Machine-learning estimates, not calculations

Zn2PN3 (100)/ScBO3 (10-11) by estimated r2SCAN+rVV10 → work of separation W_sep 1.12 J/m²
Co2MnAl (100)/Cr3C2 (001) by estimated r2SCAN+rVV10 → work of separation W_sep 5.32 J/m²
Pt (100)/CsF (110) by estimated r2SCAN+rVV10 (remark: this method failed a lab check: work of separation) → work of separation W_sep 0.61 J/m²
R-3m Sb2Te3(0001) on Pnma BaCu2Se2(100) by estimated r2SCAN+rVV10 → work of separation W_sep 0.57 J/m²
VN (100)/AgCoO2 (0001) by estimated r2SCAN+rVV10 (remark: this method failed a lab check: work of separation) → work of separation W_sep 1.4 J/m²
KNdS2 (10-14)/Li3As (10-11) by estimated r2SCAN+rVV10 → work of separation W_sep 0.83 J/m²
Ta (110)/scheelite-structured PbWO4 (001) stack by estimated r2SCAN+rVV10 (remark: this method failed a lab check: a work of adhesion's change between two substrates) → work of separation W_sep 1.87 J/m²
Fm-3m Au(110) on Fm-3m NaBr(100) by estimated r2SCAN+rVV10 (remark: this method failed a lab check: work of separation) → work of separation W_sep 0.51 J/m²
WB (001)/Pd2Ge (10-10) by estimated r2SCAN+rVV10 → work of separation W_sep 3.21 J/m²
LaMg3 (110)/Ti5Si3 (10-11) by estimated r2SCAN+rVV10 → work of separation W_sep 2.38 J/m²
W (110)/calcium hexaboride-structured LaB6 (111) stack by estimated r2SCAN+rVV10 (remark: this method has passed no lab check, and failed one on pairs that react) → work of separation W_sep 3.39 J/m²
Co2Al9 (001)/CsF (110) by estimated r2SCAN+rVV10 (remark: this method failed a lab check: work of separation) → work of separation W_sep 0.81 J/m²
MgAu (111)/Mo (110) by estimated r2SCAN+rVV10 → work of separation W_sep 2.97 J/m²
CuPd (110)/M′-fergusonite-structured YTaO4 (010) stack by estimated r2SCAN+rVV10 (remark: this method failed a lab check: a work of adhesion's change between two substrates) → work of separation W_sep 0.96 J/m²
Be(0001) on B2O3(01−11) (trigonal boria structure) by estimated r2SCAN+rVV10 (remark: this method failed a lab check: a work of adhesion's change between two substrates) → work of separation W_sep 0.19 J/m²
AlN (10-10)/KO (110) by estimated r2SCAN+rVV10 → work of separation W_sep 1.66 J/m²